{"compound": "Au3ReC4", "space_group": "Immm", "system": "(100) surface", "method": "ML-r2SCAN", "WF [eV]": 5.15}
{"compound": "Cu2IrS4 (101) surface", "space_group": "Imma", "method": "ML-r2SCAN", "WF [eV]": 5.39}